formula; space group; method; result
InNTi2; P63/mmc; ML-r2SCAN meta-GGA; modulus of elasticity 243 GPa
Al3Ni5Si2; Cmcm; ML-r2SCAN meta-GGA; Im ε_inter at ħω = 1.25 eV 19